ML estimates for possibly hypothetical materials (not first-principles results):

ML-r²SCAN run on Zr5Ti3Zn3O19(110) surface in Cmc21 finished: γ_surf = 1.14 J/m2
ML-r2SCAN+rVV10 run on Cs5As2Cl2 in Cmce, (010) surface finished: γ_surf = 0.23 J/m2
ML-r²SCAN run on Y22SnP12Rh36(10-1) surface in P2 finished: γ_surf = 1.63 J/m2
ML-r²SCAN run on Tl3Sc5O12 in R3, (10-11) surface finished: γ_surf = 1.11 J/m2
ML-r²SCAN run on K12PO20(01-1) surface in P-1 finished: γ_surf = 0.26 J/m2
ML-r²SCAN run on NbCoNiAl(100) surface in F-43m finished: γ_surf = 2.74 J/m2
ML-r2SCAN+rVV10 run on TiNiSi-type LaPdSn(011) surface finished: γ_surf = 1.10 J/m2
ML-r2SCAN+rVV10 run on GaGeS2(21-34) surface in R-3m finished: γ_surf = 0.24 J/m2
ML-r²SCAN run on HfMg(110) surface in Cmcm finished: γ_surf = 1.33 J/m2
ML-r²SCAN run on ZrMo2O8 in C2/c, (110) surface finished: γ_surf = 0.53 J/m2
ML-r²SCAN run on CaLa2Rh2(221) surface in P4/mbm finished: γ_surf = 0.86 J/m2
ML-r2SCAN+rVV10 run on Ba2Y3Te6(112) surface in C2/m finished: γ_surf = 0.46 J/m2